Machine-learning estimates, not calculations

- tetragonal MnIr(110)/fergusonite gadolinium niobate (010) junction: surrogate r2SCAN+rVV10 (remark: this method failed a lab check: work of separation) ideal work of separation (W_sep) 1.6 J/m^2
- C15 ScNi2(111)/hexagonal Nb4AlC3(0001) junction: surrogate r2SCAN+rVV10 ideal work of separation (W_sep) 4.6 J/m^2
- tetragonal InGaSb2(001) [zincblende (100)]/tetragonal silver gallium selenide (101) junction: surrogate r2SCAN+rVV10 ideal work of separation (W_sep) 0.6 J/m^2
- α-Pa(110)/hexagonal molybdenum diselenide (0001) junction: surrogate r2SCAN+rVV10 (remark: this method failed a lab check: work of separation) ideal work of separation (W_sep) 1.8 J/m^2
- molybdenum(110) in contact with lead tungstate (101): surrogate r2SCAN+rVV10 (remark: this method failed a lab check: a work of adhesion's change between two substrates) separation work 0.8 J/m^2
- hexagonal holmium(0001)/cubic barium zirconate (100) junction: surrogate r2SCAN+rVV10 (remark: this method failed a lab check: work of separation) ideal work of separation (W_sep) 2 J/m^2
- osmium(0001) in contact with Si-ended lanthanum oxyorthosilicate (010): surrogate r2SCAN+rVV10 (remark: this method failed a lab check: a work of adhesion's change between two substrates) separation work 1.1 J/m^2
- Fm-3m ThN(100) on I-42d MgGeP2(100): surrogate r2SCAN+rVV10 (remark: this method failed a lab check: work of separation) ideal work of separation (W_sep) 1.8 J/m^2
- orthorhombic indium phosphate (011)/ferroelectric orthorhombic zirconia(100) junction: surrogate r2SCAN+rVV10 ideal work of separation (W_sep) 1.6 J/m^2
- P-3m1 Ti2O(0001) on P-3m1 AgScSe2(10-10): surrogate r2SCAN+rVV10 (remark: this method failed a lab check: work of separation) ideal work of separation (W_sep) 2.7 J/m^2
- cubic PtSn2(110)/tetragonal barium peroxide (001) junction: surrogate r2SCAN+rVV10 (remark: this method failed a lab check: work of separation) ideal work of separation (W_sep) 0.5 J/m^2
- Be(0001) on LiGaO2(100) (β-NaFeO2 structure): surrogate r2SCAN+rVV10 (remark: this method failed a lab check: a work of adhesion's change between two substrates) separation work 1.8 J/m^2
- cubic strontium fluoride (111)/tetragonal potassium tetrafluoroaluminate (001) junction: surrogate r2SCAN+rVV10 ideal work of separation (W_sep) 0.2 J/m^2
- molybdenum(110) in contact with magnesium titanate (0001): surrogate r2SCAN+rVV10 (remark: this method failed a lab check: a work of adhesion's change between two substrates) separation work 1.4 J/m^2
- AgMg(110) in contact with Al-ended Nb2AlC(0001): surrogate r2SCAN+rVV10 (remark: this method has passed no lab check, and failed one on pairs that react) separation work 2.4 J/m^2
- L21 Co2FeAl(110)/cubic cesium chloride (110) junction: surrogate r2SCAN+rVV10 (remark: this method failed a lab check: work of separation) ideal work of separation (W_sep) 0.4 J/m^2
- orthorhombic Pt2Ge3(001)/trirutile magnesium antimonate (001) junction: surrogate r2SCAN+rVV10 (remark: this method failed a lab check: work of separation) ideal work of separation (W_sep) 2.3 J/m^2
- delafossite PtCoO2(0001)/hexagonal SrAg5(11-21) junction: surrogate r2SCAN+rVV10 ideal work of separation (W_sep) 3.6 J/m^2
- P63/mmc Ti3Al(0001) on P63/mmc La(0001): surrogate r2SCAN+rVV10 ideal work of separation (W_sep) 2.6 J/m^2
- fcc nickel(110)/orthorhombic LaRh(001) junction: surrogate r2SCAN+rVV10 ideal work of separation (W_sep) 3.3 J/m^2
- tetragonal indium bismuthide (102)/hexagonal zirconium(0001) junction: surrogate r2SCAN+rVV10 ideal work of separation (W_sep) 2.3 J/m^2
- Pm-3m Ni3Ge(110) on Im-3m Mo(110): surrogate r2SCAN+rVV10 ideal work of separation (W_sep) 5.1 J/m^2
- cubic titanium nickel tin (110)/cubic gallium antimonide (110) junction: surrogate r2SCAN+rVV10 ideal work of separation (W_sep) 2.5 J/m^2
- tetragonal AlInP2(100) [zincblende (110)]/triclinic Nb2Se9(001) junction: surrogate r2SCAN+rVV10 ideal work of separation (W_sep) 0.5 J/m^2